Rough figures, taken from calculations and perturbed at random.

Next is a β-(Al0.125Ga0.875)2O3/β-(Al0.375Ga0.625)2O3 heterostructure, coherently strained to (010)-oriented β-Al0.25Ga1.75O3, where approximate dielectric-dependent hybrid with spin–orbit coupling puts the barrier height for electrons going from β-Al0.25Ga1.75O3 to β-Al0.75Ga1.25O3 at about 0.67 eV.
For the barrier height for electrons going from Si0.625Ge0.375 to Ge for a SiGe (Ge content 37.5%)/Ge heterostructure, coherently strained to (001)-oriented Ge, the approximate HSE06 with spin–orbit coupling value is about 0.9 eV.
The short answer is that the approximate HSE06 with spin–orbit coupling barrier height for electrons going from Si0.78125Ge0.21875 to Si0.46875Ge0.53125 for Si0.78125Ge0.21875/Si0.46875Ge0.53125 on Si(110) is 0.1 eV.
Modelling an InAsP (P content 56.25%)/InAsP (P content 75%) heterostructure, coherently strained to (001)-oriented InP with approximate HSE06 with spin–orbit coupling, one finds that the barrier height for electrons going from InAs0.4375P0.5625 to InAs0.25P0.75 is about -0.38 eV.
Approximate HSE06 with spin–orbit coupling barrier height for electrons going from AlAs to In0.4375Al0.5625P for an AlAs/InAlP (In content 43.75%) heterostructure, coherently strained to (110)-oriented GaAs: 0.10 eV.
Question: For InAs0.375Sb0.625/In0.4375Ga0.5625Sb on In0.5625Al0.4375Sb(001) (remark: a layer has next to no gap), what is the barrier height for electrons going from InAs0.375Sb0.625 to In0.4375Ga0.5625Sb in approximate HSE06 with spin–orbit coupling? Answer: 0.17 eV.
The value we adopt for the approximate HSE06 with spin–orbit coupling barrier height for electrons going from In0.9375Ga0.0625As to In0.25Ga0.75Sb of In0.9375Ga0.0625As/In0.25Ga0.75Sb on AlSb(001) is 0.4 eV.
The value we adopt for the approximate dielectric-dependent hybrid with spin–orbit coupling barrier height for electrons going from PbTiO3 to BaTiO3 of PbTiO3/BaTiO3 on BaTiO3(001) (remark: this method failed a lab check: barrier for electrons) is about 0.23 eV.
Result for an AlGaAs (Al content 37.5%)/GaAsP (P content 56.25%) heterostructure, coherently strained to (001)-oriented GaAs0.4375P0.5625, approximate HSE06 with spin–orbit coupling level, barrier height for electrons going from Al0.375Ga0.625As to GaAs0.4375P0.5625: 0.2 eV.
For a system consisting of an In0.1875Ga0.8125As0.75P0.25/AlGaAs (Al content 87.5%) heterostructure, coherently strained to (001)-oriented AlAs0.6875P0.3125, the approximate HSE06 with spin–orbit coupling barrier height for electrons going from In0.1875Ga0.8125As0.75P0.25 to Al0.875Ga0.125As is 0.38 eV.
For a Zn0.625Mg0.375S0.5625Se0.4375/GaAs heterostructure, coherently strained to (110)-oriented GaAs (remark: this method failed a lab check: barrier for electrons), the barrier height for electrons going from Zn0.625Mg0.375S0.5625Se0.4375 to GaAs expected from approximate HSE06 with spin–orbit coupling is -0.27 eV.
